Within ML-r²SCAN on a learned potential's paths, phosphorus vacancy (V$_{\mathrm{P}}$) diffusion in monoclinic W$_2$P$_3$ (C2/m) (path: the easiest) is found to have a migration barrier of 1.16 eV. Within ML-r²SCAN+rVV10 on a learned potential's paths, tin diffusing interstitially in orthorhombic Sn$_3$GeO (Pnma) (ion charge: 2, path: the easiest) is found to have a migration barrier of 0.28 eV. Within ML-r²SCAN on a learned potential's paths, Zn migration by the vacancy mechanism in Zn4Se3Te (P-43m) (charge: 2, path: the easiest) is found to have a migration barrier of 1.14 eV. Silicon diffusing interstitially in tetragonal ThSiS$_4$ (I$\bar{4}$2d) (ion charge: 1, path: the easiest) was studied in ML-HSE06 on a learned potential's paths, where its migration barrier equals 0.80 eV. Within ML-r²SCAN+rVV10 on a learned potential's paths, silver vacancy (V$_{\mathrm{Ag}}$) diffusion in monoclinic GaBeAgSe$_3$ (Cm) (ion charge: 1, path: the easiest) is found to have a migration barrier of 0.48 eV. Aluminum diffusing interstitially in cubic ordered In$_{0.75}$Al$_{0.25}$P (P$\bar{4}$3m) (ion charge: 3, path: the easiest) was studied in ML-r²SCAN on a learned potential's paths, where its migration barrier equals 1.59 eV. Chromium vacancy (V$_{\mathrm{Cr}}$) diffusion in bcc chromium metal (path: the easiest) was studied in ML-r²SCAN on a learned potential's paths, where its migration barrier equals 1.72 eV. Zr migration by the vacancy mechanism in InZr2SiN5 (Pnma) (charge: 2, path: the easiest) was studied in ML-r²SCAN on a learned potential's paths, where its migration barrier equals 2.76 eV. Within ML-r²SCAN on a learned potential's paths, platinum vacancy (V$_{\mathrm{Pt}}$) diffusion in trigonal Ba$_3$TiSb$_9$Pt$_7$ (P$\bar{3}$) (path: the easiest) is found to have a migration barrier of 1.88 eV. Within ML-r²SCAN on a learned potential's paths, magnesium diffusing interstitially in monoclinic In$_3$Mg$_9$Ba (C2/m) (path: the easiest) is found to have a migration barrier of 0.17 eV. Within ML-HSE06 on a learned potential's paths, copper vacancy (V$_{\mathrm{Cu}}$) diffusion in orthorhombic CuBO$_2$ (Fddd) (ion charge: 2, path: the easiest) is found to have a migration barrier of 0.75 eV. Within ML-r²SCAN on a learned potential's paths, manganese vacancy (V$_{\mathrm{Mn}}$) diffusion in orthorhombic Zn$_5$Mn$_6$ (Ibam) (path: the easiest) is found to have a migration barrier of 0.83 eV. Within ML-HSE06 on a learned potential's paths, Ba migration by the vacancy mechanism in Ba2In2Te5 (P21/c) (charge: 2, path: the easiest) is found to have a migration barrier of 0.99 eV. Within ML-HSE06 on a learned potential's paths, yttrium vacancy (V$_{\mathrm{Y}}$) diffusion in orthorhombic YAlO$_3$ (yttrium monoaluminate) (Pnma) (ion charge: 3, path: the easiest) is found to have a migration barrier of 4.07 eV. Within ML-r²SCAN on a learned potential's paths, sulfur vacancy (V$_{\mathrm{S}}$) diffusion in rhombohedral LaBiS$_3$ (R3c) (ion charge: -2, path: the easiest) is found to have a migration barrier of 0.47 eV. Selenium diffusing interstitially in tetragonal SrSe$_2$Ge$_2$ (I4/mmm) (path: the easiest) was studied in ML-r²SCAN on a learned potential's paths, where its migration barrier equals 0.26 eV. Within ML-r²SCAN on a learned potential's paths, Ge migration by the vacancy mechanism in DyAgGe (P-62m) (path: the easiest) is found to have a migration barrier of 1.65 eV. Aluminum vacancy (V$_{\mathrm{Al}}$) diffusion in tetragonal Al$_3$Fe$_2$ (I4/mmm) (path: the easiest) was studied in ML-r²SCAN on a learned potential's paths, where its migration barrier equals 0.53 eV. Oxygen vacancy (V$_{\mathrm{O}}$) diffusion in monoclinic Cs$_2$Sb$_4$O$_{11}$ (C2/m) (ion charge: 2, path: the easiest) was studied in ML-HSE06 on a learned potential's paths, where its migration barrier equals 0.98 eV. Within ML-r²SCAN on a learned potential's paths, palladium vacancy (V$_{\mathrm{Pd}}$) diffusion in face-centered cubic palladium (path: the easiest) is found to have a migration barrier of 0.98 eV. Magnesium vacancy (V$_{\mathrm{Mg}}$) diffusion in orthorhombic MgGeSb$_2$ (Pna2$_1$) (ion charge: 2, path: the easiest) was studied in ML-r²SCAN on a learned potential's paths, where its migration barrier equals 0.71 eV. Silver vacancy (V$_{\mathrm{Ag}}$) diffusion in monoclinic Ag$_2$SiTe$_3$ (P2$_1$/c) (ion charge: 1, path: the easiest) was studied in ML-r²SCAN on a learned potential's paths, where its migration barrier equals 0.31 eV. Zinc vacancy (V$_{\mathrm{Zn}}$) diffusion in cubic ordered ZnTe$_{0.75}$S$_{0.25}$ (P$\bar{4}$3m) (ion charge: 2, path: the easiest) was studied in ML-HSE06 on a learned potential's paths, where its migration barrier equals 1.05 eV. Within ML-r²SCAN on a learned potential's paths, tellurium vacancy (V$_{\mathrm{Te}}$) diffusion in hexagonal GeTi$_4$Te$_3$ (P6$_3$/mmc) (path: the easiest) is found to have a migration barrier of 1.75 eV. Bi migration by the vacancy mechanism in Bi3O3(SbO4) (R3m) (charge: 3, path: the easiest) was studied in ML-HSE06 on a learned potential's paths, where its migration barrier equals 1.58 eV. Zirconium diffusing interstitially in orthorhombic Al$_2$ZrSi (Cmcm) (path: the easiest) was studied in ML-r²SCAN on a learned potential's paths, where its migration barrier equals 1.22 eV. Silicon diffusing interstitially in hexagonal LaSi$_3$ (P6$_3$/mmc) (path: the easiest) was studied in ML-r²SCAN on a learned potential's paths, where its migration barrier equals 0.36 eV. Calcium vacancy (V$_{\mathrm{Ca}}$) diffusion in tetragonal HfCaBa$_2$H$_2$O$_4$ (P4/mbm) (ion charge: 2, path: the easiest) was studied in ML-r²SCAN on a learned potential's paths, where its migration barrier equals 2.45 eV. Lithium diffusing interstitially in hexagonal LiB (lithium monoboride) (P6$_3$/mmc) (path: the easiest) was studied in ML-r²SCAN on a learned potential's paths, where its migration barrier equals 0.21 eV. Zirconium diffusing interstitially in orthorhombic TiZr$_4$C (Pnma) (path: the easiest) was studied in ML-r²SCAN on a learned potential's paths, where its migration barrier equals 0.52 eV. Lanthanum diffusing interstitially in monoclinic IrLa$_2$Te (P2$_1$/m) (path: the easiest) was studied in ML-r²SCAN on a learned potential's paths, where its migration barrier equals 0.71 eV. Within ML-r²SCAN on a learned potential's paths, tantalum vacancy (V$_{\mathrm{Ta}}$) diffusion in hexagonal Ta$_3$Ca (P6$_3$/mmc) (path: the easiest) is found to have a migration barrier of 1.35 eV.